Surrogate-model predictions

We ran estimated r²SCAN+rVV10 on sodium fluoride (110) with a gold (111) overlayer (remark: this method failed a lab check: a work of adhesion's change between two substrates) and found that its work of interfacial separation per unit area is 0.5 J/m^2.
When P63/mmc Cr2AlC(10-10) on Fd-3m PrMg2(110) is calculated with estimated r²SCAN+rVV10, the interface separation energy is 2.26 J/m^2.
When hexagonal tungsten mononitride (0001)/rhombohedral RbDyO2 (10-14) is calculated with estimated r²SCAN+rVV10 (remark: this method failed a lab check: work of separation), the interface separation energy is 1.72 J/m^2.
When γ′-Cu3Al (001)/rhombohedral alumina (11-23) is calculated with estimated r²SCAN+rVV10 (remark: this method failed a lab check: work of separation), the interface separation energy is 1.78 J/m^2.
We ran estimated r²SCAN+rVV10 on cuprous oxide (111) with an osmium (0001) overlayer (remark: this method failed a lab check: a work of adhesion's change between two substrates) and found that its work of interfacial separation per unit area is 2.73 J/m^2.
We ran estimated r²SCAN+rVV10 on K-terminated potassium magnesium fluoride (001) with a cadmium (0001) overlayer (remark: this method failed a lab check: a work of adhesion's change between two substrates) and found that its work of interfacial separation per unit area is 0.25 J/m^2.
When orthorhombic scandium monosilicide (010)/C15 NdMg2 (111) is calculated with estimated r²SCAN+rVV10, the interface separation energy is 1.77 J/m^2.
We ran estimated r²SCAN+rVV10 on Cmcm TiSi2(001) on P21/c LaVO4(001) (remark: this method failed a lab check: work of separation) and found that its interface separation energy is 0.86 J/m^2.
When Fmmm Cs2P3(111) on P63mc CdS(10-10) is calculated with estimated r²SCAN+rVV10, the interface separation energy is 0.42 J/m^2.
We ran estimated r²SCAN+rVV10 on rutile iridium oxide (101)/cubic HfRu (111) and found that its interface separation energy is 4.07 J/m^2.
When tetragonal titanium diantimonide (110)/bcc tantalum (110) is calculated with estimated r²SCAN+rVV10, the interface separation energy is 3.41 J/m^2.
When trigonal barium zincate (01-12)/hexagonal InGaO3 (11-20) is calculated with estimated r²SCAN+rVV10, the interface separation energy is 1.78 J/m^2.
When L12 VRh3 (110)/spinel magnesium scandium sulfide (110) is calculated with estimated r²SCAN+rVV10 (remark: this method failed a lab check: work of separation), the interface separation energy is 2.31 J/m^2.
We ran estimated r²SCAN+rVV10 on tetragonal SrGa4 (101)/tetragonal copper indium diselenide (101) (remark: this method failed a lab check: work of separation) and found that its interface separation energy is 1.25 J/m^2.
When L12 VIr3 (100)/tetragonal Ti5Se4 (110) is calculated with estimated r²SCAN+rVV10, the interface separation energy is 2.76 J/m^2.
When tetragonal Ti4O5 (101)/hexagonal tungsten diselenide (0001) is calculated with estimated r²SCAN+rVV10 (remark: this method failed a lab check: work of separation), the interface separation energy is 1.07 J/m^2.
When Sc(0001) on LaGaO3(100) (orthorhombic perovskite structure) is calculated with estimated r²SCAN+rVV10 (remark: this method failed a lab check: a work of adhesion's change between two substrates), the work of interfacial separation per unit area is 3.55 J/m^2.
We ran estimated r²SCAN+rVV10 on B2 TbMg (110)/tetragonal Na2HgO2 (110) (remark: this method failed a lab check: work of separation) and found that its interface separation energy is 2.28 J/m^2.
We ran estimated r²SCAN+rVV10 on trigonal silicon ditelluride (0001)/cubic boron phosphide (111)B (remark: this method failed a lab check: work of separation) and found that its interface separation energy is 0.68 J/m^2.
When cubic cesium hydride (100)/cubic lithium antimonide (100) is calculated with estimated r²SCAN+rVV10, the interface separation energy is 0.8 J/m^2.
When rhombohedral nickel(II) sulfide (02-21)/cubic yttrium hexaboride (110) is calculated with estimated r²SCAN+rVV10, the interface separation energy is 1.92 J/m^2.
We ran estimated r²SCAN+rVV10 on P63/mmc Co(0001) on C2/m In2Ge2O7(010) (remark: this method failed a lab check: work of separation) and found that its interface separation energy is 1.54 J/m^2.
When rhombohedral KPrTe2 (0001)/rhombohedral alumina (01-12) is calculated with estimated r²SCAN+rVV10, the interface separation energy is 0.37 J/m^2.
When tetragonal Ga2AsP (112) [zincblende (110)]/zinc-blende beryllium telluride (110) is calculated with estimated r²SCAN+rVV10, the interface separation energy is 1.5 J/m^2.